These calculated values have been blurred a little, so none is exact

crystal  symmetry  case  method  remark  E(0/-1) − E_VBM [eV]
4H-SiC  P63mc  extra O atom between lattice sites immediately neighbouring F substituting for C  approximate HSE06  at or just beyond a band edge in HSE06  3.87